Machine-learning estimates, not calculations

compound  functional  remark  work of separation [J/m²]
Ti-ended 211 MAX-type Ti2AlN(0001)–Ca(111) interface  estimated r²SCAN+rVV10  this method has passed no lab check, and failed one on pairs that react  2.41
cubic CdTe(100)/trigonal MgBr2(0001) interface  estimated r²SCAN+rVV10  -  0.18
body-centered tetragonal In(001)/hexagonal BaAgP(0001) interface  estimated r²SCAN+rVV10  this method failed a lab check: work of separation  0.93
Pm-3m ScRh3(110) on P63/mmc Re(10-10)  estimated r²SCAN+rVV10  -  4.8
hexagonal Ta2GaC(0001)/cubic V3Si(111) interface  estimated r²SCAN+rVV10  -  4.6
AuCu3-type TmIn3(100)/cubic MnS(100) interface  estimated r²SCAN+rVV10  this method failed a lab check: work of separation  1.03
Fm-3m TiC(100) on P41212 SiO2(001)  estimated r²SCAN+rVV10  this method failed a lab check: work of separation  1.88
rutile IrO2(110)/tetragonal PrOI(001) interface  estimated r²SCAN+rVV10  this method failed a lab check: work of separation  0.48
Ca(001) on Mg-ended MgB2(0001) (aluminium diboride structure)  estimated r²SCAN+rVV10  this method has passed no lab check, and failed one on pairs that react  1.24
hexagonal VP(10-10)/cubic Ir3Ge7(100) interface  estimated r²SCAN+rVV10  -  2.42
Al-ended 211 MAX-type Nb2AlC(0001)–Ti(0001) interface  estimated r²SCAN+rVV10  this method has passed no lab check, and failed one on pairs that react  3.95
WC-type MoP(0001)/hexagonal Ti2GaC(0001) interface  estimated r²SCAN+rVV10  -  4.94